Properties predicted by machine learning for possibly hypothetical materials.

Calculations on K₂LiAlAs₂ (space group Cmce) (evaluated at temperature T = 300 K) with ML-r²SCAN+rVV10 yield an isotopically pure lattice thermal conductivity of 3 W/(m K).

With ML-DFT (r2SCAN), we obtain for a Ca₄GeN₄(001) slab (space group P2₁/c) an ionization energy of 2.3 eV.

With an ML model of the study of a defect (r²SCAN+rVV10, against HSE06's band edges, with one trapped carrier's self-interaction removed), we obtain for phosphorus substituting for silicon in Ba₃SiS₅ (space group Pnma) (remark: further charges may be stable) a defect's formation energy in mid-gap, under the growth that favours it of 0.3 eV.

Calculations on TiV₆Mo₅ (space group Amm2) with ML-DFT (r2SCAN) yield a bulk modulus of 210 GPa.